Rough figures, taken from calculations and perturbed at random

crystal, space group, system, functional, remark, result
monoclinic HfO2, P21/c, C on O's site next to Sn on Hf's site, approximate DFT-HSE06, some electrons of C_O–Sn_Hf(-4) may be the host's own, ε(2-/4-) − Ev 5.54 eV
theta-aluminum(III) oxide, -, N–H defect pair (N_{O}–H_{i}), approximate DFT-HSE06, -, complex binding energy (positive means attraction) for (N_{O}-H_{i})′′ formed from N_{O}′ + H_{i}′ -0.58 eV